Estimates, from a fitted model

For each compound: ML-estimated fundamental gap [electron-volts]; ML-estimated Debye temperature [kelvin]; ML-estimated bulk modulus [GPa]; ML-estimated thermal conductivity k [W/(m K)]; ML-estimated highest phonon frequency [cm⁻¹]
TlAgSe0.04S0.96 (Pnma): 1.0, 140, 28.6, 0.306, 283
Al0.05Be2.95Nb2H4O10: 4.5, 530, 62, 2.62, 2480
SrSiTe0.4W0.6O6: 3.7, 400, 87, 1.96, 1045
Li3MoN3: 2.4, 500, 59, 5.4, 944
PtNiO3: 2.0, 410, 203, 12.6, 645
Ag2HfF2Se1.96S0.04O6: 3.2, 240, 47.6, 0.67, 864
BV2BiO8: 2.4, 360, 74, 2.06, 1200
MgCsBr3: 6.5, 140, 14.7, 0.57, 286